According to ML-HSE06, Ba3(PO4)2 (P21/c) has an electronic dielectric constant of 2.81.
At the ML-r2SCAN level, tetragonal Be₂₆C₁₀Fe₃N₁₀Y₃ (#82) shows a high-frequency dielectric constant ε_∞ (r2SCAN) of 9.2.